Ti3AlC2(0001) contact to La2SiO5(10-1), fit 3 / ML-r²SCAN+rVV10 with HSE06 band edges (remark: this method failed a lab check) / Schottky barrier Φ_n 1.45 eV
HfTe2(0001) contact to NiO(100) / ML-r²SCAN+rVV10 with HSE06 band edges (remark: this method failed a lab check) / Schottky barrier Φ_n 3.28 eV
NbAs(103) contact to ZnSiAs2(101) / ML-r²SCAN+rVV10 with HSE06 band edges (remark: this method failed a lab check) / Schottky barrier Φ_n 1.22 eV
Sb(0001) contact to CaGa4O7(20-1) / ML-r²SCAN+rVV10 with HSE06 band edges (remark: this method failed a lab check) / Schottky barrier Φ_n 1.50 eV